{"formula": "TaScCa₂O₆", "sg": "R3", "xc": "ML-HSE06 hybrid DFT", "electronic permittivity": 3.88}
{"formula": "YLu₃O₆", "sg": "R-3", "xc": "ML-DFT (PBEsol)", "electronic permittivity": 4.09}